Neither calculated nor measured, every value below is a machine-learned model's estimate of what the named method would find. Some random noise has been added.

The surrogate r2SCAN+rVV10 number for the relaxed separation work of the CuZn(110)/zirconium nitride (001) interface after the addition of S at 0.38 monolayer coverage (remark: this method has passed no lab check, and failed one on pairs that react) is 1.74 J/m2.
For the segregation energy (minimum dopant energy over interface sites minus its energy within the semiconductor) for an extra Zr atom between lattice sites at the junction of ytterbium and silicon(110) (remark: an idealized interface), the surrogate r²SCAN value is about -1.86 eV.
For the ruthenium(0001)/cadmium fluoride (111) interface after the addition of 2.3e14 atoms/cm² of S (remark: this method failed a lab check: a work of adhesion's change between two substrates), surrogate r2SCAN+rVV10 gives the relaxed work of adhesion as 1.0 J/m2.
The table lists the surrogate r²SCAN segregation energy per dopant atom for the C interstitial where niobium meets silicon(110) (remark: an idealized interface) as -1.3 eV.
Applied to the Sb-on-Si substitution at an interface site in the IrSn2/silicon(110) stack (remark: an idealized interface), surrogate r²SCAN gives the best-site segregation energy as -0.7 eV.
For a single Te atom replacing Si at the interface that SiGe(100) forms with trivanadium silicide (remark: an idealized interface), surrogate r²SCAN gives the dopant segregation energy (best interface site relative to the semiconductor interior, negative if the interface is preferred) as about -1.59 eV.
For Mn_Si–Co_i in zinc-blende Si0.5Ge0.5 (F-43m, modeled as an ordered alloy), surrogate HSE gives the complex binding energy (positive means attraction) for neutral defects as 1.9 eV.
For the interfacial segregation energy (energy at the preferred interface site, taking the semiconductor interior as zero) for the Sn-on-Si substitution in the interfacial region of TiPt3/silicon(111) (remark: an idealized interface), the surrogate r²SCAN value is -0.4 eV.
With surrogate r²SCAN, the segregation energy (minimum dopant energy over interface sites minus its energy within the semiconductor) for an interstitial Co atom sitting between the ScPd2Ga film and the germanium(100) surface (remark: an idealized interface) is -2.1 eV.
Using surrogate r2SCAN+rVV10, we find that the film-substrate work of separation (including relaxation, with the impurity remaining on the surface where it is more stable) for the copper(111)/molybdenum dioxide (100) interface with 7.3e14 Ti atoms per square centimetre (remark: this method has passed no lab check, and failed one on pairs that react) is 1.9 J/m2.
We consider a vacancy of Si next to Sn on Si's site in 4H-SiC (P63mc), for which the surrogate HSE association energy for neutral pair from neutral constituents (positive if bound) is 0.0 eV.
